Surrogate-model predictions

| Formula | Functional | Remark | Work of separation [J/m²] |
|---|---|---|---|
| C40 TaGe2(0001) on a cubic CdSe(111)A substrate | ML-estimated r2SCAN+rVV10 | this method failed a lab check: work of separation | 1.04 |
| P63/mmc Mo2GaC(0001) on Fd-3m YIr2(110) | ML-estimated r2SCAN+rVV10 | - | 5.04 |
| P4/nmm CaHCl(001) on P21/m HfSe3(101) | ML-estimated r2SCAN+rVV10 | - | 0.26 |
| hexagonal CaP(10-10) on a rhombohedral BiFeO3(11-20) substrate | ML-estimated r2SCAN+rVV10 | - | 2.33 |